Machine-learning estimates, not calculations

[estimated DFT-HSE06] ordered Hf0.5Zr0.5O2 (space group Pc, no. 7), Re_Hf–Si_O pair, chemically ordered alloy: association energy (neutral defects, positive if bound) = 2.35 eV
[ML-estimated DFT-HSE06] calcium fluoride (CaF2) (space group Fm-3m, no. 225), C_Ca–Sn_Ca pair: association energy (neutral defects, positive if bound) = 1.93 eV
[ML-estimated DFT-HSE06] α-Al2O3 (space group R-3c), Ca on Al's site next to interstitial O: association energy (Ca_Al^{0} + O_i^{+} → (Ca_Al-O_i)^{+}, positive if bound) = 1.24 eV
[ML-estimated DFT-HSE06] 4H-silicon carbide (space group P63mc, no. 186), Cl_C–N_Si pair: association energy (Fermi energy at the valence band edge, positive if bound) = -0.18 eV
[surrogate DFT-HSE06] monoclinic gallium oxide, In_Ga–Se_O pair: association energy (In_Ga^{0} + Se_O^{4+} → (In_Ga-Se_O)^{4+}, positive if bound) = -0.13 eV
[surrogate DFT-HSE06] IGZO (InGaZnO4) (space group P2/m, no. 10), Ca_Zn–F_i pair, chemically ordered alloy: association energy (Fermi energy at the conduction band edge, positive if bound) = 0.58 eV
[estimated DFT-HSE06] gallium nitride (GaN), V_N–V_N pair: association energy (V_N^{+} + V_N^{+} → (V_N-V_N)^{2+}, positive if bound) = -0.23 eV
[ML-predicted DFT-HSE06] aluminum nitride (AlN), Te_N–V_N pair: association energy (Te_N^{+} + V_N^{-} → (Te_N-V_N)^{0}, positive if bound) = 2.08 eV
[ML-predicted DFT-HSE06] rutile tin dioxide (space group P42/mnm, no. 136), Al_Sn–Ni_Sn pair: association energy (Al_Sn^{-} + Ni_Sn^{0} → (Al_Sn-Ni_Sn)^{-}, positive if bound) = 0.28 eV
[ML-estimated DFT-HSE06] monoclinic hafnium oxide, P_Hf–Sr_Hf pair: association energy (Fermi energy at mid-gap, positive if bound) = 1.3 eV
[ML-estimated DFT-HSE06] diamond (carbon), Be_C–Be_i pair: association energy (neutral defects, positive if bound) = 5.89 eV
[ML-estimated DFT-HSE06] rhombohedral LaAlO3 (space group R-3c), C on O's site next to Si on Al's site: association energy (C_O^{2-} + Si_Al^{+} → (C_O-Si_Al)^{-}, positive if bound) = 0.85 eV
[ML-estimated DFT-HSE06] silicon (Si), Co_i–O_i pair: association energy (neutral defects, positive if bound) = 0.39 eV
[surrogate DFT-HSE06] anatase titanium dioxide (space group I41/amd, no. 141), Be_Ti–Mn_i pair: association energy (Be_Ti^{2-} + Mn_i^{2+} → (Be_Ti-Mn_i)^{0}, positive if bound) = 1.47 eV
[surrogate DFT-HSE06] bixbyite In2O3 (space group Ia-3), In on O's site next to Si on In's site: association energy (In_O^{3+} + Si_In^{+} → (In_O-Si_In)^{4+}, positive if bound) = 0.7 eV
[estimated DFT-HSE06] β-Si3N4 (space group P63/m), As on Si's site next to interstitial Na: association energy (As_Si^{-} + Na_i^{+} → (As_Si-Na_i)^{0}, positive if bound) = 1.27 eV
[estimated DFT-HSE06] 2H-WS2 (space group P63/mmc), Li on W's site next to N on S's site: association energy (neutral defects, positive if bound) = 0.63 eV
[ML-predicted DFT-HSE06] zinc-blende GaAs (space group F-43m), B on Ga's site next to Sc on Ga's site: association energy (B_Ga^{0} + Sc_Ga^{0} → (B_Ga-Sc_Ga)^{0}, positive if bound) = 0.06 eV
[ML-estimated DFT-HSE06] zinc oxide (ZnO), N substitutional on O adjacent to a vanadium interstitial defect: association energy (N_O^{0} + vanadium_i^{2+} → (N_O-vanadium_i)^{2+}, positive if bound) = 2.09 eV
[ML-predicted DFT-HSE06] monoclinic ZrO2 (space group P21/c), K on Zr's site next to a vacancy of O: association energy (K_Zr^{3-} + V_O^{2+} → (K_Zr-V_O)^{-}, positive if bound) = 2.63 eV
[ML-estimated DFT-HSE06] zinc-blende boron nitride, Mn_i–O_i pair: association energy (Mn_i^{2+} + O_i^{0} → (Mn_i-O_i)^{2+}, positive if bound) = 1.33 eV
[ML-DFT-HSE06] α-quartz SiO2 (space group P3221), Ga on Si's site next to interstitial H: association energy (Fermi energy at mid-gap, positive if bound) = 1.81 eV
[ML-DFT-HSE06] tetragonal germanium dioxide, La_Ge–V_Ge pair: association energy (Fermi energy at mid-gap, positive if bound) = 1.75 eV
[surrogate DFT-HSE06] germanium (Ge), H_i–N_i pair: association energy (neutral defects, positive if bound) = 2.36 eV